A fitted model's guesses for materials that may not exist (not first-principles results).

## AgBiHgS₃ (P2₁/m, No. 11)
ML-r²SCAN + spin-orbit coupling results
conduction-electron spin splitting: 0 meV

## C24H26O6S2 (P-1)
ML-r²SCAN + spin-orbit coupling results
conduction-electron spin splitting: 0 meV

## TaNbInSbO₈ (C2/m, No. 12)
ML-r²SCAN + spin-orbit coupling results
conduction-electron spin splitting: 0 meV

## MgSn(GeO3)2 (R-3)
ML-r²SCAN + spin-orbit coupling results
conduction-electron spin splitting: 0 meV

## RbSr₂Th₂AgF₁₄ (P1̄, No. 2)
ML-r²SCAN + spin-orbit coupling results
conduction-electron spin splitting: 0 meV

## C₇H₁₄Cl₂N₆OMn₂ (P1̄, No. 2)
ML-r²SCAN + spin-orbit coupling results
conduction-electron spin splitting: 0 meV

## ordered Rb₀.₅K₀.₅CaAs (P4mm, No. 99)
ML-r²SCAN + spin-orbit coupling results
conduction-electron spin splitting: 0 meV

## RaLa₄S₄O₃ (C2/m, No. 12)
ML-r²SCAN + spin-orbit coupling results
conduction-electron spin splitting: 0 meV